Estimates, from a fitted model

# ML-estimated formation enthalpy [eV/atom]; ML-estimated atomic volume Ω [Å³]; ML-estimated T_m [K]
Sn<sub>3</sub>Lu<sub>5</sub> -0.75, 26.0, 2100
gallium trihydride [R-3c] 0.18, 12.80, 260
InCe<sub>2</sub>As<sub>3</sub> -1.18, 25.8, 1700
ZrAl<sub>0.9</sub>Mn<sub>2.1</sub> -0.38, 15.76, 1700
ZnH<sub>6</sub>SO<sub>7</sub> -1.32, 9.04, 610
B<sub>7</sub>Pd<sub>3</sub> -0.14, 9.26, 1600
MnMgPF -1.79, 15.10, 1400
Zr0.8Ti0.2N -1.90, 11.59, 3200